ML-DFT-r2SCAN gives Mg6Sc3Co (space group Cm) a lowest plasma frequency of 2.1 eV. ML-DFT-r2SCAN gives Hf10Zn3Sn3 (space group P1) a permittivity at 633 nm (ε2) of 19. ML-DFT-r2SCAN predicts that La2Au3Zn (space group Fmmm) has a mean sound speed of 1.4 km/s. ML-DFT-r2SCAN predicts that Rb3Na3Sr2Pu3O13 (space group C2) has a net moment of 0.22 μB per atom.